Surrogate-model predictions

* Fm-3m Co2MnSi(110) on I4/mmm Y2BiO2(101): estimated r2SCAN+rVV10 separation work 1.5 J m⁻²
* Ti(0001) on OsO2(101) (rutile structure): estimated r2SCAN+rVV10 (remark: this method has passed no lab check, and failed one on pairs that react) ideal work of separation (W_sep) 6.72 J m⁻²
* InN (10-10)/MgO2H2 (0001): estimated r2SCAN+rVV10 separation work 0.76 J m⁻²
* Sr (001)/Sr-terminated SrVO3 (001) (cubic perovskite type) stack: estimated r2SCAN+rVV10 (remark: this method has passed no lab check, and failed one on pairs that react) ideal work of separation (W_sep) 0.88 J m⁻²
* VB2 (10-11)/TiAl3 (001): estimated r2SCAN+rVV10 separation work 3.85 J m⁻²
* CuPd(110) on La2O3(0001) (A-type sesquioxide structure): estimated r2SCAN+rVV10 (remark: this method failed a lab check: a work of adhesion's change between two substrates) ideal work of separation (W_sep) 1.1 J m⁻²
* TlI (111)/CaCl2 (100): estimated r2SCAN+rVV10 separation work 0.24 J m⁻²
* W2B (001)/Mo (111): estimated r2SCAN+rVV10 separation work 5.47 J m⁻²
* Na (111)/Cs2P3 (001): estimated r2SCAN+rVV10 (remark: this method failed a lab check: work of separation) separation work 0.28 J m⁻²
* P4/nmm PaAs2(001) on Im-3m W(111): estimated r2SCAN+rVV10 separation work 2.79 J m⁻²
* Cu (111)/BaO-terminated BaTiO3 (001) (cubic perovskite type) stack: estimated r2SCAN+rVV10 (remark: this method failed a lab check: a work of adhesion's change between two substrates) ideal work of separation (W_sep) 0.71 J m⁻²
* Im-3m V(110) on P63/mcm Zr5Al3C(10-10): estimated r2SCAN+rVV10 separation work 3.79 J m⁻²
* Cu2CdGeSe4 (001)/CsPbCl3 (100): estimated r2SCAN+rVV10 separation work 0.42 J m⁻²
* Ia-3 Tm2O3(110) on P42/nmc HfO2(100): estimated r2SCAN+rVV10 separation work 3.03 J m⁻²
* Ag (111)/SnO2-terminated BaSnO3 (001) (cubic perovskite type) stack: estimated r2SCAN+rVV10 (remark: this method failed a lab check: a work of adhesion's change between two substrates) ideal work of separation (W_sep) 1.2 J m⁻²
* Mo2N (101)/Pt2Si (100): estimated r2SCAN+rVV10 separation work 4.34 J m⁻²
* Sb(0001) on Li2SiO3(100) (lithium metasilicate structure): estimated r2SCAN+rVV10 (remark: this method failed a lab check: a work of adhesion's change between two substrates) ideal work of separation (W_sep) 0.22 J m⁻²
* InTe (100)/MgAu (110): estimated r2SCAN+rVV10 separation work 1.07 J m⁻²
* P-62m Pd2Ge(10-10) on P4/mcc NbTe4(100): estimated r2SCAN+rVV10 separation work 1.43 J m⁻²
* V3B4 (001)/IrGe4 (10-11): estimated r2SCAN+rVV10 separation work 3.46 J m⁻²
* NiAl(110) on Ta2O5(111) (B-type pentoxide structure): estimated r2SCAN+rVV10 (remark: this method failed a lab check: a work of adhesion's change between two substrates) ideal work of separation (W_sep) 1.03 J m⁻²
* I4/mmm WSi2(101) on Fm-3m Co2FeAl(100): estimated r2SCAN+rVV10 separation work 4.44 J m⁻²
* CuAl2 (110)/Ta2Se (001): estimated r2SCAN+rVV10 separation work 0.67 J m⁻²
* Nb5Si3 (100)/SiO2 (001) [P4_12_12]: estimated r2SCAN+rVV10 (remark: this method failed a lab check: work of separation) separation work 2.49 J m⁻²
* Cmc21 WP2(010) on Fm-3m PbSe(100): estimated r2SCAN+rVV10 (remark: this method failed a lab check: work of separation) separation work 0.53 J m⁻²
* P41212 Ti5Si4(001) on Fm-3m KCl(100): estimated r2SCAN+rVV10 (remark: this method failed a lab check: work of separation) separation work 0.62 J m⁻²
* MnBi (10-10)/cubic C (111): estimated r2SCAN+rVV10 (remark: this method failed a lab check: work of separation) separation work 2.91 J m⁻²
* Cmc21 WP2(010) on P212121 ZnO2H2(001): estimated r2SCAN+rVV10 (remark: this method failed a lab check: work of separation) separation work 1.19 J m⁻²
* W2C (010)/Zr (10-10): estimated r2SCAN+rVV10 separation work 5.35 J m⁻²
* CuAl2 (101)/HgIn (10-14): estimated r2SCAN+rVV10 separation work 1.58 J m⁻²
* AgInS2 (110)/MgSiAs2 (110): estimated r2SCAN+rVV10 separation work 1.41 J m⁻²
* Ag (100)/Ta2B (001): estimated r2SCAN+rVV10 separation work 3.31 J m⁻²